{"compound": "amorphous Ti83Ni9Te8 oxide", "method": "ML-r2SCAN+rVV10", "remark": "a learned potential made the glass", "modulus of elasticity [GPa]": 111}
{"compound": "glassy 80TeO2-11.9ZnO-5.4Al2O3-2.7Ga2O3 (mol%)", "method": "ML-r2SCAN+rVV10", "remark": "a learned potential made the glass", "modulus of elasticity [GPa]": 48.9}
{"compound": "glassy W30H38C32 (density 2.136 g/cm³)", "method": "ML-r2SCAN+rVV10", "remark": "a learned potential made the glass", "modulus of elasticity [GPa]": 201}
{"compound": "glassy 59.5Y2O3-21.5GeO2-5.8Lu2O3-13.2SiO2 (mol%)", "method": "ML-r2SCAN+rVV10", "remark": "a learned potential made the glass", "modulus of elasticity [GPa]": 107}
{"compound": "amorphous Ni49N33Si18", "method": "ML-r2SCAN", "remark": "a learned potential made the glass; the modulus is about 15% above a fully relaxed glass's", "modulus of elasticity [GPa]": 138}
{"compound": "glassy 56.6BaO-15.6Al2O3-17.3CaO-10.4SiO2 (mol%)", "method": "ML-r2SCAN+rVV10", "remark": "a learned potential made the glass", "modulus of elasticity [GPa]": 56}
{"compound": "amorphous La41Zr34Ti25 oxide", "method": "ML-r2SCAN+rVV10", "remark": "a learned potential made the glass", "modulus of elasticity [GPa]": 103}
{"compound": "glassy Te14Ag10Ge8Se68", "method": "ML-r2SCAN+rVV10", "remark": "a learned potential made the glass", "modulus of elasticity [GPa]": 19.7}
{"compound": "glassy Si74C18N8 (density 2.484 g/cm³)", "method": "ML-r2SCAN+rVV10", "remark": "a learned potential made the glass", "modulus of elasticity [GPa]": 153}
{"compound": "glassy 52.9SiO2-25.7B2O3-21.3P2O5 (mol%)", "method": "ML-r2SCAN+rVV10", "remark": "a learned potential made the glass", "modulus of elasticity [GPa]": 48.7}
{"compound": "glassy 87TiO2-13WO3 (mol%)", "method": "ML-r2SCAN+rVV10", "remark": "a learned potential made the glass", "modulus of elasticity [GPa]": 103}
{"compound": "glassy 49.3Al2O3-46.3ZrO2-4.5PbO (mol%)", "method": "ML-r2SCAN+rVV10", "remark": "a learned potential made the glass", "modulus of elasticity [GPa]": 142}
{"compound": "glassy 48In2O3-40ZnO-12Na2O (mol%)", "method": "ML-r2SCAN+rVV10", "remark": "a learned potential made the glass", "modulus of elasticity [GPa]": 93}
{"compound": "glassy B61Si25Sn14", "method": "ML-r2SCAN", "remark": "a learned potential made the glass; the modulus is about 15% above a fully relaxed glass's", "modulus of elasticity [GPa]": 115}
{"compound": "amorphous Al89Si11 oxynitride with 39% N", "method": "ML-r2SCAN+rVV10", "remark": "a learned potential made the glass", "modulus of elasticity [GPa]": 191}
{"compound": "glassy 44.3ZnO-35.1MgO-17.5WO3-3.1In2O3 (mol%)", "method": "ML-r2SCAN+rVV10", "remark": "a learned potential made the glass", "modulus of elasticity [GPa]": 90}
{"compound": "glassy 57.4TiO2-26.7HfO2-13.3ZrO2-2.6Al2O3 (mol%)", "method": "ML-r2SCAN+rVV10", "remark": "a learned potential made the glass", "modulus of elasticity [GPa]": 134}
{"compound": "glassy SrO0.299N0.467", "method": "ML-r2SCAN+rVV10", "remark": "a learned potential made the glass", "modulus of elasticity [GPa]": 36.9}
{"compound": "amorphous Si3Sb5Se66Te26", "method": "ML-r2SCAN+rVV10", "remark": "a learned potential made the glass", "modulus of elasticity [GPa]": 15.2}
{"compound": "glassy 58Al2O3-42In2O3 (mol%)", "method": "ML-r2SCAN+rVV10", "remark": "a learned potential made the glass", "modulus of elasticity [GPa]": 129}
{"compound": "glassy 63.1ZnO-19In2O3-17.9BaO (mol%)", "method": "ML-r2SCAN+rVV10", "remark": "a learned potential made the glass", "modulus of elasticity [GPa]": 79}
{"compound": "glassy Al0.81Zr0.19O0.971N0.416", "method": "ML-r2SCAN+rVV10", "remark": "a learned potential made the glass", "modulus of elasticity [GPa]": 170}
{"compound": "glassy Si0.75W0.25O0.287N1.309", "method": "ML-r2SCAN+rVV10", "remark": "a learned potential made the glass", "modulus of elasticity [GPa]": 191}
{"compound": "amorphous Ag23S11Si4Se62", "method": "ML-r2SCAN+rVV10", "remark": "a learned potential made the glass", "modulus of elasticity [GPa]": 25.3}
{"compound": "glassy 32.8Bi2O3-30.3Nb2O5-31.9GeO2-5Al2O3 (mol%)", "method": "ML-r2SCAN+rVV10", "remark": "a learned potential made the glass", "modulus of elasticity [GPa]": 61}
{"compound": "melt-quenched amorphous Pt42Co36B22", "method": "ML-r2SCAN", "remark": "a learned potential made the glass; the modulus is about 15% above a fully relaxed glass's", "modulus of elasticity [GPa]": 131}
{"compound": "glassy 72.6GeO2-27.4Al2O3 (mol%)", "method": "ML-r2SCAN+rVV10", "remark": "a learned potential made the glass", "modulus of elasticity [GPa]": 88}
{"compound": "glassy As42Ge6Te35Ga17", "method": "ML-r2SCAN+rVV10", "remark": "a learned potential made the glass", "modulus of elasticity [GPa]": 28.0}
{"compound": "glassy 59Al2O3-27Nb2O5-14Lu2O3 (mol%)", "method": "ML-r2SCAN+rVV10", "remark": "a learned potential made the glass", "modulus of elasticity [GPa]": 123}
{"compound": "glassy Sb71Zr7S22", "method": "ML-r2SCAN+rVV10", "remark": "a learned potential made the glass", "modulus of elasticity [GPa]": 32.3}
{"compound": "melt-quenched amorphous Ti48Cu36B16", "method": "ML-r2SCAN", "remark": "a learned potential made the glass; the modulus is about 15% above a fully relaxed glass's", "modulus of elasticity [GPa]": 119}
{"compound": "amorphous Co54Ta32Sc14", "method": "ML-r2SCAN", "remark": "a learned potential made the glass; the modulus is about 15% above a fully relaxed glass's", "modulus of elasticity [GPa]": 127}